Surrogate-model predictions

At the ML-r²SCAN level, Vac_C-mediated As_C diffusion in SiC (No. 186) (4H, q=0) shows a migration barrier of 4.25 eV.